Estimates, from a fitted model

Ag0.9Sb0.1 features an ML-estimated elastic constant C11 of 104 GPa.